1. BiGa8V7O24 (P-3m1): ML-r2SCAN+U electron effective mass 10.0 m_e
2. TlHfF4 (I4/mcm): ML-r2SCAN meta-GGA electron effective mass 0.74 m_e
3. PbIr15O32 (P1), (111) surface: ML-r2SCAN meta-GGA surface energy 1.55 J/m2
4. LaSbO4 (I41/amd), La vacancy, in the growth that favours it most: ML-r2SCAN with HSE06 band edges (remark: further charges may be stable) formation energy with Fermi level in mid gap 4.97 eV
5. non-crystalline SbSeS (atomic ratio Sb:Se:S = 6:34:60): an ML model of a learned potential density 3.01 g/cm³
6. α-Ga2O3(0001) contacted by europium: ML-r2SCAN with HSE06 band edges (remark: this method failed a lab check) electron barrier -0.03 eV
7. Li2TbLuTe4(3 1 -1) slab (P2/m): ML-r2SCAN+rVV10 (remark: 4f levels left out) ionization potential 5.10 eV
8. Ge(SO3)2 (P21/c), Dy on Ge's site: ML-HSE06 hybrid DFT (remark: further charges may be stable; 4f levels left out) transition level above valence band (+1/0) 1.31 eV
9. Ga2S3 (I-42d), N_S: ML-r2SCAN with HSE06 band edges (remark: further charges may be stable) transition level above valence band (0/-1) 0.75 eV
10. non-crystalline Si–Ba–Ti–O (22.6 at.% Si, 11.1 at.% Ba, 3.3 at.% Ti and 63 at.% O): ML-r2SCAN+rVV10 (remark: a learned potential made the glass) Young's modulus 56 GPa
11. KBaBiO4 (I4mm): ML-r2SCAN+rVV10 estimated band gap 1.49 eV
12. La2FeTe4 (I-4m2), F_Te: ML-HSE06 hybrid DFT (remark: further charges may be stable) transition level above valence band (+1/0) 1.01 eV